* Tl₂Mn₂O₅ (space group P4̄2₁m): ML-r2SCAN+U volume 16 Å³ per atom
* SrMnOSe (space group Cmc21): ML-r2SCAN shifted to the HSE06 gap Abbe's number 15
* Sn₂AgGa₃Rb₂F₁₄ (space group P1̄): ML-HSE06 electronic polarizability αe 28 Å³ per formula unit
* KNaTcRuI10 (space group P21): ML-r2SCAN+rVV10 me* (DOS) 5 m_0
* PuCu₂Tl₂S₄ (space group C2/m): ML-r2SCAN infrared intensity sum 2681 km/mol
* Sn₂Ni₃Te₂ (space group R3̄m): ML-r2SCAN max. phonon frequency 224 cm-1
* SrTiO₃(100) covered by Ta₂B(101): ML-r2SCAN+rVV10 with HSE06 band edges (remark: this method failed a lab check) Schottky barrier height for holes 3.0 eV
* Ce2O2BrCl (space group P4mm): ML-r2SCAN+U VB1–VB2 splitting in the spin channel of the VBM 0.06 eV
* SnGa₂Te₃ (space group P3̄m1): ML-r2SCAN+rVV10 Im ε_inter at ħω = 0.75 eV 10
* GaSbO₄ (space group P2₁/c): ML-r2SCAN average phonon frequency ⟨ω⟩ 405 cm-1
* Rb2Zn2OS2 (space group C2/m): ML-r2SCAN phonon free energy at 298 K -24 meV/atom
* HfS₂(0001) grown on Ca₃BiN(110): ML-r2SCAN+rVV10 d_min (film–substrate) 2.9 Å